RbY2Ag3Te5 [Cmcm] / ML-r2SCAN+rVV10 shifted to the HSE06 gap / n_∞: 2.92